InAg₂SbO₆ (space group Pn3̄) by ML-r2SCAN+rVV10 => σ_abs/V for a small spherical nanoparticle in water at λ = 400–700 nm 8.14 μm²/μm³
La2YSc7As10 (space group R-3m) by ML-r2SCAN => σ_abs/V for a small spherical nanoparticle in water at λ = 400–700 nm 11.5 μm²/μm³
SnZn₃Sr₃Ba (space group Pmm2) by ML-r2SCAN => σ_abs/V for a small spherical nanoparticle in water at λ = 400–700 nm 30.7 μm²/μm³
HfSc₄NS₂ (space group P2/m) by ML-r2SCAN => σ_abs/V for a small spherical nanoparticle in water at λ = 400–700 nm 21.9 μm²/μm³
Zn₄AgMg₅ (space group P4/mmm) by ML-r2SCAN => σ_abs/V for a small spherical nanoparticle in water at λ = 400–700 nm 7.26 μm²/μm³
Ru₄Al₄Y₅ (space group I4/m) by ML-r2SCAN => σ_abs/V for a small spherical nanoparticle in water at λ = 400–700 nm 14.7 μm²/μm³
Pd₈U₃Si₄ (space group Fm3̄m) by ML-r2SCAN => σ_abs/V for a small spherical nanoparticle in water at λ = 400–700 nm 17.3 μm²/μm³
Pd₄NbTi (space group Pmmm) by ML-r2SCAN => σ_abs/V for a small spherical nanoparticle in water at λ = 400–700 nm 9.7 μm²/μm³
Au₂Sr₉Y (space group P4/mmm) by ML-r2SCAN => σ_abs/V for a small spherical nanoparticle in water at λ = 400–700 nm 58.0 μm²/μm³
ReIn₃S (space group Pm3̄m) by ML-r2SCAN => σ_abs/V for a small spherical nanoparticle in water at λ = 400–700 nm 9.9 μm²/μm³
Zn₂Pt₆Pd (space group P6̄2m) by ML-r2SCAN => σ_abs/V for a small spherical nanoparticle in water at λ = 400–700 nm 15.6 μm²/μm³
Rh₃Co₁₄Fe₃Zn₃Mn₁₈Hf₃ (space group P1) by ML-r2SCAN => σ_abs/V for a small spherical nanoparticle in water at λ = 400–700 nm 11.5 μm²/μm³
ScCoIn5 (space group P4/mmm) by ML-r2SCAN => σ_abs/V for a small spherical nanoparticle in water at λ = 400–700 nm 10.3 μm²/μm³
Mo₆SnTa (space group Amm2) by ML-r2SCAN => σ_abs/V for a small spherical nanoparticle in water at λ = 400–700 nm 8.84 μm²/μm³
Ga₃Mn₆Ca₂ (space group R3̄m) by ML-r2SCAN => σ_abs/V for a small spherical nanoparticle in water at λ = 400–700 nm 18.8 μm²/μm³
CaMg2Au2Sc2 (space group R-3m) by ML-r2SCAN => σ_abs/V for a small spherical nanoparticle in water at λ = 400–700 nm 25.6 μm²/μm³